{"formula": "orthorhombic Ti6SiSnP", "sg": "Pna21", "xc": "ML-r2SCAN+rVV10", "estimated band gap [eV]": 0.0}
{"formula": "CaY on amorphous ZrO2", "xc": "ML-r²SCAN", "remark": "a learned potential made the glass", "unrelaxed work of separation [J/m²]": 4.1}
{"formula": "tetragonal Pt2BeH2", "sg": "I4/mmm", "case": "(101) surface plane", "xc": "ML-RPBE", "adsorption energy of H by RPBE [eV]": -0.1}
{"formula": "monoclinic Dy2MoO6 (dysprosium oxymolybdate)", "sg": "P2/c", "case": "v_Dy⁰, Dy-rich", "xc": "ML-r²SCAN", "defect formation energy [eV]": 13.1}